Neural-network predictions for possibly hypothetical materials (not first-principles results):

We ran ML-r2SCAN+rVV10 with HSE06 band edges on the point defect Co_Cd in tetragonal Cd2GeSe4 [#82] (remark: further charges may be stable) and found that its (+/0) level relative to the valence band maximum is 0.15 eV.
When the point defect I_S in triclinic NbS3 [#2] is calculated with ML-r2SCAN+rVV10 with HSE06 band edges (remark: further charges may be stable), the (+/0) level relative to the valence band maximum is 0.54 eV.
We ran ML-HSE06 on the point defect V_O in hexagonal La5Y5Se8N2O4 [#173] (remark: further charges may be stable) and found that its (+/0) level relative to the valence band maximum is 2.37 eV.
When Fe on Pr's site in Pr2HfS5 [Pnma] is calculated with ML-r2SCAN+rVV10 with HSE06 band edges (remark: further charges may be stable; 4f levels left out), the (+/0) level relative to the valence band maximum is 0.22 eV.
We ran ML-HSE06 on the point defect In_Cd in monoclinic Li2CdSiHg2S2 [#5] (remark: further charges may be stable) and found that its (+/0) level relative to the valence band maximum is 1.01 eV.
When the point defect H_i in trigonal CaSb2O6 [#162] is calculated with ML-DD-RSH-CAM (remark: further charges may be stable), the (+/0) level relative to the valence band maximum is 6.14 eV.
When the point defect Sn_Ga in cubic Ba16InGa7Nb8O48 [#225] is calculated with ML-DD-RSH-CAM (remark: further charges may be stable), the (+/0) level relative to the valence band maximum is 4.97 eV.
We ran ML-HSE06 on the point defect Sb_Ge in monoclinic Ga4GeO8 [#12] (remark: further charges may be stable) and found that its (+/0) level relative to the valence band maximum is 4.12 eV.
When the point defect Bi_Ga in rhombohedral GaAlAs2 [#160] is calculated with ML-HSE06 (remark: further charges may be stable), the (+/0) level relative to the valence band maximum is 0.78 eV.
We ran ML-r2SCAN+rVV10 with HSE06 band edges on F on S's site in BaS2 [C2/c] (remark: further charges may be stable) and found that its (+/0) level relative to the valence band maximum is 0.91 eV.
We ran ML-DD-RSH-CAM on the point defect Al_Sn in ordered inverse spinel Zn2SnO4 [#91] (remark: further charges may be stable) and found that its (+/0) level relative to the valence band maximum is 1.48 eV.
We ran ML-DD-RSH-CAM on Al on Zn's site in Mg3ZnO4 [Cm] (remark: further charges may be stable) and found that its (+/0) level relative to the valence band maximum is 6.26 eV.
When the point defect Co_Zn in cubic ZnCo2Se4 [#227] is calculated with ML-HSE06 (remark: further charges may be stable), the (+/0) level relative to the valence band maximum is 0.10 eV.
We ran ML-DD-RSH-CAM on Ba on Zn's site in BaZn2(PO4)2 [P21/c] (remark: further charges may be stable) and found that its (+/0) level relative to the valence band maximum is 2.35 eV.
We ran ML-HSE06 on the point defect Mg_Nd in monoclinic NdCuS2 [#14] (remark: further charges may be stable; 4f levels left out) and found that its (+/0) level relative to the valence band maximum is 0.07 eV.
When the point defect F_O in rhombohedral LiNbO3 [#161] is calculated with ML-r2SCAN with HSE06 band edges (remark: further charges may be stable), the (+/0) level relative to the valence band maximum is 4.33 eV.